# Approximate values from a learned model for real and hypothetical materials (not first-principles results)

Mg2Pt7Zn12 in P-6, no. 174
functional: ML-BEEF-vdW
estimated electronic band gap: 0.00 eV

ML Bi2Se3/Nb2CS2
functional: ML-r²SCAN+rVV10
unrelaxed work of adhesion: 0.27 J m-2

non-crystalline Si0.37Ta0.34Al0.29O1.628N0.265
functional: ML-r2SCAN
remark: a learned potential made the glass
estimated band gap E_g including band-tail states: 2.99 eV

non-crystalline 35.1In2O3–64.9WO3 (mol%)
functional: ML-r²SCAN with HSE06's shift
remark: a learned potential made the glass; this method failed a lab check
estimated optical band gap (Tauc): 3.94 eV

NaVO3(10-11) surface in R-3, no. 148
functional: ML-r²SCAN+rVV10
ionization potential (IP): 6.57 eV

NiSb2(010) (Pnnm) contact to CaPdF6(01-12) (R-3)
functional: ML-r²SCAN+rVV10 with HSE06 band edges
remark: this method failed a lab check
φ_Bn: 0.81 eV

SrMg2Zn in Cmcm, no. 63
functional: ML-PBEsol
K_0: 31.7 GPa

Sc2Ni3Pd3 in Pmmm
functional: ML-r2SCAN
ħω_p: 3.89 eV

AlP0.375As0.625/Cd0.6875Mg0.3125S0.875Se0.125 heterostructure, coherently strained to (001)-oriented Zn0.625Cd0.375Se
functional: ML-HSE06 + spin-orbit coupling
remark: this method failed a lab check
valence band lineup (AlAs0.625P0.375 measured from Cd0.6875Mg0.3125S0.875Se0.125): 1.17 eV

Cs2KNa2Hf2ScTe8(1 0 -1) surface in P2_1/m, no. 11
functional: ML-r2SCAN
ionization potential (IP): 3.62 eV

Ti3AlGeSi4(1 9 1) surface in Cmcm, no. 63
functional: ML-r2SCAN
vacuum work function: 4.36 eV

TiSi(210) with a Sb(0001) overlayer
functional: ML-r²SCAN+rVV10
remark: this method failed a lab check
W_sep: 0.86 J m-2

PbTiO3/CaHf0.5Ti0.5O3 on SrHfO3(001)
functional: an ML model of a dielectric-dependent hybrid + spin-orbit coupling
remark: this method failed a lab check
valence band lineup (PbTiO3 measured from CaHf0.5Ti0.5O3): 1.26 eV

K4PuF10 in C2/m, no. 12
functional: ML-r²SCAN+U
heat of formation: -3.11 eV atom⁻¹

Al3Cu3Te3SeS2 in P-1, no. 2, Al vacancy (Vac_Al) diffusion, ion charge: 3, path: the easiest
functional: ML-r²SCAN on a learned potential's paths
migration barrier: 1.07 eV

Yb2Al4Zn3 in Cmce, no. 64
functional: ML-r²SCAN+rVV10
heat of formation: -0.36 eV atom⁻¹

ML Bi2Te3/Y(10-10)
functional: ML-r²SCAN+rVV10
unrelaxed work of adhesion: 4.31 J m-2

In0.3125Ga0.6875As0.75Sb0.25/Hg0.3125Mg0.6875S on InP(001)
functional: ML-HSE06 + spin-orbit coupling
remark: this method failed a lab check
valence band lineup (In0.3125Ga0.6875As0.75Sb0.25 measured from Hg0.3125Mg0.6875S): 1.74 eV

Fm-3m Na2O(110) on I-42d ZnGeP2(110)
functional: ML-r²SCAN+rVV10
remark: this method failed a lab check
W_sep: 1.61 J m-2

K6V6FeCo2O21 in C2/m, no. 12
functional: ML-r²SCAN+U
effective mass of a hole (m*_h): 21.0 m0

non-crystalline 58SiO2–42ZnO (mol%)
functional: ML-r²SCAN+rVV10
remark: a learned potential made the glass
elastic modulus: 67 GPa

GeSi3(01-12) surface in P-3m1, no. 164
functional: ML-r2SCAN
ionization potential (IP): 4.99 eV

BaZrO3 in Pm-3m, no. 221, interstitial Ba (Ba_i) diffusion, ion charge: 2, path: the easiest
functional: ML-HSE06 on a learned potential's paths
migration barrier: 0.76 eV

SrAu2P4 in Fddd
functional: ML-r2SCAN
static k value: 20.0